Task: estimate the ML-r2SCAN+rVV10 result for Au2 Br5 I5 K12 (P-1, triclinic).
Answer: electron effective mass 1.15 electron masses

Q: What does ML-r2SCAN+rVV10 give for Br6 Cs3 La1 (C2/c, monoclinic)?
A: The electron effective mass is 23.7 electron masses.

Task: estimate the ML-r2SCAN+U result for Hf2 Ni6 O13 Ti1 Y1 (P-1, triclinic).
Answer: electron effective mass 5.8 electron masses

Q: What does ML-r2SCAN+U give for SnVO3 (Pnma)?
A: The electron effective mass is 1.19 electron masses.

Task: estimate the ML-DFT-r2SCAN result for N4 Na3 O12 Rb1 (R32, rhombohedral).
Answer: electron effective mass 2.8 electron masses

Q: What does ML-r2SCAN+rVV10 give for C10H14O4P2 (P2_1/c, monoclinic)?
A: The electron effective mass is 3.6 electron masses.

Q: What does ML-r2SCAN+rVV10 give for As3 Cd2 Ra2 Rb1 (R-3m, rhombohedral)?
A: The electron effective mass is 0.107 electron masses.

Q: What does ML-r2SCAN+rVV10 give for O8 Pu1 Sr1 W2 (C2/m, monoclinic)?
A: The electron effective mass is 4.2 electron masses.